crystal	space group	system	theory	remark	result
Li2TiN2	Ibca	-	ML-DFT (r2SCAN)	-	average electron effective mass 0.94 mₑ
Na2HgIn2I6	C2/m	-	ML-hybrid DFT (HSE06)	-	predicted bandgap 1.91 eV
Pm-3m Ti3AlC(100) on Fd-3m Ge(100), fit 4	-	-	ML-r2SCAN+rVV10 with HSE06 band edges	this method failed a lab check	electron injection barrier 0.58 eV
cubic ThO2(111)/cubic ZnTe(100) stack, fit 2	-	-	ML-r2SCAN+rVV10	this method failed a lab check	separation work 0.61 J/m²
LuScN2	R-3m	-	ML-DFT (r2SCAN)	-	formation energy from the elements -2.12 eV per atom
SbInO3	Pnma	point defect V_O×, oxygen chemical potential at its upper limit	ML-DFT (r2SCAN)	-	formation energy E_f 3.91 eV
amorphous Si62Al27Y11 oxide	-	-	ML-DFT (r2SCAN)	a learned potential made the glass	static k value 5.95
amorphous Zn63P26S11 oxide	-	-	ML-r2SCAN+rVV10	a learned potential made the glass	formation energy relative to the pure elements -2.05 eV per atom
BaAlGe	P-6m2	-	ML-DFT (r2SCAN)	without LO-TO splitting	highest optical phonon frequency at Γ 346 cm⁻¹
Pmc21 InGaN2(010) [wurtzite (10-10)] on Pn-3m SiC2N4(110)	-	-	ML-r2SCAN+rVV10 with HSE06 band edges	-	valence band offset (InGaN2 relative to SiC2N4) 0.91 eV
monoclinic CuAl(11-2)/cubic ZnS(111)A stack, fit 2	-	-	ML-r2SCAN+rVV10	this method failed a lab check	separation work 1.32 J/m²
P3PdH5	P4/mbm	point defect V_H	ML-DD-RSH-CAM	further charges may be stable	transition level ε(0/+) measured from the VBM 0.88 eV
SrLa3MgAlO8	Amm2	-	ML-r2SCAN+U	-	formation energy from the elements -3.51 eV per atom
ErTiSb	I4/mmm	-	ML-DFT (r2SCAN)	-	K0 86 GPa
MgZrAs2 (116)	I41/amd	-	ML-RPBE	-	ΔE_ads(OOH) at the RPBE level 2.93 eV
Se4O12	P-421c	-	ML-GW (G0W0 from r2SCAN)	-	predicted bandgap 5.66 eV